# Estimates from a network trained on simulations for known or invented materials (not simulated directly)

When NbCrN on AlGaN2(10-10) is calculated with ML-DFT-r2SCAN, the interface energy per unit area is 0.37 J/m^2.
We ran ML-r2SCAN+rVV10 on the (Hg_Ba + Ba_Hg) defect complex in BaHgTe2 [P21/c] (charge: 0) and found that its energy cost of swapping two nearby atoms is 1.76 eV.